Estimated by a model fitted to DFT

With ML-predicted HSE06, we obtain for the 1NN complex of the Li-on-Y substitution with the Be interstitial in bixbyite Y2O3 (remark: shallow levels aren't counted) a transition level above valence band (+1/0) of 0.68 eV. With ML-predicted HSE06, we obtain for a Te-on-O substitution paired with vanadium in an interstitial position in α-beryllium oxide a binding energy (positive if they attract) (Te_O(+2) + vanadium_i(+3) → Te_O–vanadium_i(+5)) of -2.12 eV. Calculations on the 1NN complex of Be substituting for B with Sr on the B sublattice in cubic BN with ML-HSE06 yield a binding energy (positive if they attract) (Be_B(-1) + Sr_B(+1) → Be_B–Sr_B(0)) of 1.15 eV. Calculations on Be on In's site next to interstitial Cr in bixbyite In2O3 (Ia-3) with surrogate HSE06 yield a binding energy (positive if they attract) (Be_In(-1) + Cr_i(+3) → Be_In–Cr_i(+2)) of 2.48 eV. Calculations on Sc substituting for In beside K at an In site in ZB InP with surrogate HSE06 (remark: shallow levels aren't counted) yield a ε(0/-1) − E_V of 0.45 eV. With ML-HSE06, we obtain for a complex of aluminum replacing a germanium atom and a Zn_Ge substitution in diamond-cubic Ge (Fd-3m) a binding energy of the -2 complex of -0.41 eV. Calculations on Ge on Al's site next to Si on Al's site in rhombohedral LaAlO3 with ML-HSE06 (remark: shallow levels aren't counted) yield a +2/+1 level relative to the VBM of 4.85 eV. With ML-estimated HSE06, we obtain for interstitial vanadium adjacent to a B substitutional in diamond cubic Si (remark: shallow levels aren't counted) a trap level E_t − E_v (1+/0) of 0.83 eV. With surrogate HSE06, we obtain for the Fe_Ga substitutional defect with C substituting for As as its nearest neighbour in zinc-blende GaAs (F-43m) a binding energy with pair and constituents neutral of 0.05 eV. With ML-predicted HSE06, we obtain for the Cd_Hf-Nb_Hf pair in m-HfO2 a stabilization energy of the pair in Cd_Hf(0) + Nb_Hf(+1) → Cd_Hf–Nb_Hf(+1) of 0.23 eV. With estimated HSE06, we obtain for interstitial Cr next to interstitial Cr in alpha-Al2O3 (R-3c) a binding energy at E_F = mid-gap of 0.56 eV. Calculations on the P_Se-Sb_W complex in 2H-WSe2 with ML-predicted HSE06 (remark: shallow levels aren't counted) yield an energy of the 0/-1 transition below the conduction band bottom of 1.23 eV.